Approximate values from a learned model for materials that may not exist (not first-principles results)

Compound, Space group, System, Functional, Result
YbOCl, #166, at T = 300 K, ML-r2SCAN+rVV10, median mean free path (MFP) of heat-conducting phonons 55 nm
Nb3CoS, Cmcm, -, ML-r2SCAN, ρλ along the most favorable axis 16.3 ×10⁻¹⁶ Ω m²